# Estimates from a network trained on simulations

* Pd2AgAu3 (P4/mmm), (112) surface: ML-r2SCAN work function 5.0 eV
* Bi$_{2}$Au$_{6}$Ca(10$\bar{1}$0) surface (P3m1): ML-r²SCAN+rVV10 work function 4.4 eV